Estimates, from a fitted model

# ML-estimated band gap [electron volts]; ML-estimated ΔH_f [eV per atom]; ML-estimated bulk modulus [GPa]; ML-estimated melting temperature [K]
Pr2O5 2.93, -3.0, 144, 2036
Li2SnSe2.4O0.6 2.12, -1.1, 33.5, 984
CoNdK4O5 1.60, -2.0, 50.1, 1288
LaAs5Ge3 0.64, -0.41, 54, 1143
Gd4GaBiSe4.5S4.5 1.62, -1.7, 63, 1472
BaCu2EuSe4 1.31, -1.3, 51, 1262
Bi1.96Cr0.04PbS4 0.97, -0.38, 39.1, 1080
Hf2SeS3 1.69, -1.7, 38.5, 1682
SnAl6ZrLu2Se15 1.87, -1.2, 36.3, 1335
Rb3Bi0.4Au1.6Br9 1.70, -1.1, 14.8, 678
SnSr2Se4 [Pnma] 1.77, -1.5, 32.4, 1357
Eu0.66Y0.34MnO3 1.31, -2.9, 172, 1948
Bi2Se2.4S0.6 0.39, -0.30, 42.5, 983
Cu0.5GePb1.75Se1.2S2.8 1.32, -0.48, 40.0, 1005
RhK2C2 1.92, 0.01, 35.6, 1156
Tl0.85Rb0.15Cl [Pm-3m] 3.50, -1.2, 19.7, 649